Output of a DFT surrogate for known or invented materials (not calculations)

Formula  Symmetry  System  Method  Remark  Result
CsTlMo2O8  P-3m1  -  ML-r2SCAN  -  hole effective mass mh* 5 mₑ
HfNiSn (hafnium nickel tin)  F4̄3m  N_Sn center  ML-r2SCAN with HSE06 band edges  further charges may be stable  (0/−) charge transition level above the VBM 0.2 eV
Zn₄LuAlO₇  P6₃/mmc  zinc vacancy (V_Zn) diffusion, ion charge: 2, path: the easiest  ML-HSE06 on a learned potential's paths  -  barrier height for migration 1.1 eV
InP–Al₀.₅Ga₀.₅As₀.₂₅Sb₀.₇₅ heterointerface, pseudomorphic on Al₀.₁₂₅Ga₀.₈₇₅Sb(001)  -  -  ML-HSE06 with spin–orbit coupling  this method failed a lab check  valence band lineup (first layer measured from the second layer) -0.5 eV
Cmcm BaPd(010) on C2/m As2Te3(201)  -  -  ML-r2SCAN+rVV10  this method failed a lab check  work of interfacial separation 1.2 J m-2
Co (0001)/SiC (112̄0) (4H type)  -  -  ML-r2SCAN+rVV10 with HSE06 band edges  -  n-type barrier height 1.5 eV
Y5Si3 on Ge(110)  -  -  ML-r2SCAN with HSE06 band edges  this method failed a lab check  n-type barrier height 0.5 eV
Ag(Mn) alloy at 900 K  -  -  ML-r2SCAN  -  segregation free energy at grain boundaries (ΔF_seg) 0.0 eV
Sc₂MnSnC  R3m  -  ML-r2SCAN  -  formation energy per atom -0.6 eV per atom
ZrRu on InGaP₂ (110)  -  -  ML-r2SCAN  -  areal energy density of the interface 0.3 J m-2
glassy 65.4HfO₂-28.2Al₂O₃-6.4TiO₂ (mol%)  -  -  ML-r2SCAN+rVV10  a learned potential made the glass  formation energy per atom (E_form) -3.5 eV per atom
bilayer YIrS4  -  -  ML-r2SCAN+rVV10  this method failed a lab check  interlayer separation energy 0.40 J m-2
melt-quenched amorphous Zr₇₈Al₉Mo₁₃  -  -  ML-r2SCAN  a learned potential made the glass; the modulus is about 15% above a fully relaxed glass's  modulus of elasticity 75 GPa
VNi₃ on ZnO (101̄0)  -  -  ML-r2SCAN with HSE06 band edges  this method failed a lab check  n-type barrier height -0.2 eV
glassy 66.7SiO₂-27.5TiO₂-5.8Al₂O₃ (mol%)  -  -  an ML model of a learned potential  -  density ρ 2.5 g/cm3
CuSn₈HgS  P1̄  -  ML-HSE06  -  predicted band-gap energy 0.0 eV